Machine-learning estimates for materials that may not exist (not first-principles results).

When fcc Pt(100)/hexagonal BN(0001) is calculated with ML-r²SCAN+rVV10 with HSE06 band edges (remark: this method failed a lab check), the electron barrier is 3.7 eV.

We ran ML-r²SCAN+rVV10 with HSE06 band edges on CsCl-type NdCd(110)/cubic Rb2Te(111), lattice match 2 (remark: this method failed a lab check; 4f levels left out) and found that its electron barrier is 0.1 eV.

We ran ML-r²SCAN+rVV10 with HSE06 band edges on P-6m2 ZrTe(10-10) on F-43m ZnSe(110) (remark: this method failed a lab check) and found that its electron barrier is 1.0 eV.

When cubic TiN(100)/tetragonal CaMoO4(112) is calculated with ML-r²SCAN+rVV10 with HSE06 band edges (remark: this method failed a lab check), the electron barrier is 0.3 eV.

When cubic VN(100)/orthorhombic YCuS2(100) is calculated with ML-r²SCAN+rVV10 with HSE06 band edges (remark: this method failed a lab check), the electron barrier is 0.8 eV.

We ran ML-r²SCAN+rVV10 with HSE06 band edges on fcc Ni(111)/cubic BAs(110) (remark: this method failed a lab check) and found that its electron barrier is 1.3 eV.

We ran ML-r²SCAN+rVV10 with HSE06 band edges on L12 Ni3Si(100)/zircon-type HfSiO4(100) (remark: this method failed a lab check) and found that its electron barrier is 2.7 eV.

We ran ML-r²SCAN+rVV10 with HSE06 band edges on P63/mmc Re(0001) on P-3m1 Ge2As2Te5(0001) (remark: this method failed a lab check) and found that its electron barrier is 0.0 eV.

We ran ML-r²SCAN+rVV10 with HSE06 band edges on rhombohedral PtTe(0001)/rock-salt CdO(100) (remark: this method failed a lab check) and found that its electron barrier is -0.2 eV.

When orthorhombic Nb2C(100)/rhombohedral InF3(10-14) is calculated with ML-r²SCAN+rVV10 with HSE06 band edges (remark: this method failed a lab check), the electron barrier is 0.5 eV.

When Fm-3m AcH2(110) on Pm-3m SrTiO3(100) is calculated with ML-r²SCAN+rVV10 with HSE06 band edges (remark: this method failed a lab check), the electron barrier is 0.1 eV.

We ran ML-r²SCAN+rVV10 with HSE06 band edges on cubic YPt3(110)/orthorhombic AlGaN2(010) [wurtzite (10-10)] (remark: this method failed a lab check) and found that its electron barrier is 2.4 eV.

We ran ML-r²SCAN+rVV10 with HSE06 band edges on AlB2-type YSi2(10-10)/rhombohedral CaCN2(01-12) (remark: this method failed a lab check) and found that its electron barrier is 2.5 eV.

We ran ML-r²SCAN+rVV10 with HSE06 band edges on fcc Pt(111)/hexagonal Ba4Ta2O9(0001) (remark: this method failed a lab check) and found that its electron barrier is 4.9 eV.

We ran ML-r²SCAN+rVV10 with HSE06 band edges on hexagonal WC(10-10)/hexagonal MnTe(0001) (remark: this method failed a lab check) and found that its electron barrier is 0.9 eV.

When rhombohedral Bi4Se3(0001)/monoclinic HfO2(11-1) is calculated with ML-r²SCAN+rVV10 with HSE06 band edges (remark: this method failed a lab check), the electron barrier is 2.2 eV.

When fcc Pb(111)/tetragonal CdZnTe2(100) [zincblende (110)] is calculated with ML-r²SCAN+rVV10 with HSE06 band edges (remark: this method failed a lab check), the electron barrier is 0.8 eV.

When tetragonal CuAl2(110)/wurtzite-stannite Cu2MgSiSe4(010) is calculated with ML-r²SCAN+rVV10 with HSE06 band edges (remark: this method failed a lab check), the electron barrier is 0.9 eV.

When orthorhombic Cu2SnTe3(010)/zinc-blende ZnTe(100) is calculated with ML-r²SCAN+rVV10 with HSE06 band edges (remark: this method failed a lab check), the electron barrier is 1.5 eV.

We ran ML-r²SCAN+rVV10 with HSE06 band edges on Cmcm YGe(001) on P42/mnm SnO2(101) (remark: this method failed a lab check) and found that its electron barrier is -0.4 eV.

We ran ML-r²SCAN+rVV10 with HSE06 band edges on rhombohedral PdCoO2(01-12)/AgBTe2(110) (I-42d) (remark: this method failed a lab check) and found that its electron barrier is 1.3 eV.

We ran ML-r²SCAN+rVV10 with HSE06 band edges on α-W(100)/tetragonal ZnGa2Te4(100) (remark: this method failed a lab check) and found that its electron barrier is 1.1 eV.

We ran ML-r²SCAN+rVV10 with HSE06 band edges on body-centered tetragonal In(110)/chalcopyrite AgAlTe2(110), lattice match 2 (remark: this method failed a lab check) and found that its electron barrier is 1.2 eV.

We ran ML-r²SCAN+rVV10 with HSE06 band edges on hexagonal V2AlC(10-10)/wurtzite-stannite Cu2ZnSiS4(010) (remark: this method failed a lab check) and found that its electron barrier is 1.3 eV.